formula & method & remark & n-SBH [eV] \\
\hline
W$_5$Si$_3$/Si(001) metal-semiconductor junction & ML-r²SCAN with HSE06 band edges & this method failed a lab check & 0.6 \\
ScAu on Ge(001) & ML-r²SCAN with HSE06 band edges & this method failed a lab check & 0.2 \\
PdSn$_3$/Si(111) metal-semiconductor junction & ML-r²SCAN with HSE06 band edges & this method failed a lab check & 0.7 \\
WGe$_2$/Si(001) metal-semiconductor junction, with interfacial P & ML-r²SCAN with HSE06 band edges & this method failed a lab check & 0.4 \\
SnP$_3$/H-terminated diamond(110) metal-semiconductor junction & ML-r²SCAN with HSE06 band edges & this method failed a lab check & 4.9 \\
TaNi2 on GaN(0001) & ML-r²SCAN with HSE06 band edges & this method failed a lab check & 0.7 \\
Nb$_3$Ir/AlGaAs$_2$(001) metal-semiconductor junction & ML-r²SCAN with HSE06 band edges & this method failed a lab check & 0.8 \\
Cd/ZnO(000$\bar{1}$) metal-semiconductor junction & ML-r²SCAN with HSE06 band edges & this method failed a lab check & 0.7 \\
YGa$_6$/AlSb(001) metal-semiconductor junction & ML-r²SCAN with HSE06 band edges & this method failed a lab check & 0.8 \\
Re/3C-SiC(001) metal-semiconductor junction & ML-r²SCAN with HSE06 band edges & this method failed a lab check & 0.6 \\
Pt$_3$Ga/CdSe(000$\bar{1}$) metal-semiconductor junction & ML-r²SCAN with HSE06 band edges & this method failed a lab check & 0.2 \\
Rh$_2$Sn/InGaAs$_2$(001) metal-semiconductor junction & ML-r²SCAN with HSE06 band edges & this method failed a lab check & 0.0 \\
TiPt$_3$/O-terminated diamond(001) metal-semiconductor junction & ML-r²SCAN with HSE06 band edges & this method failed a lab check & 3.2 \\
VSi$_2$/6H-SiC(000$\bar{1}$) metal-semiconductor junction & ML-r²SCAN with HSE06 band edges & this method failed a lab check & 1.3 \\
Hf$_2$Cu/InAs(110) metal-semiconductor junction & ML-r²SCAN with HSE06 band edges & this method failed a lab check & -0.5 \\
PtIn$_2$/GaP(001) metal-semiconductor junction & ML-r²SCAN with HSE06 band edges & this method failed a lab check & 1.4 \\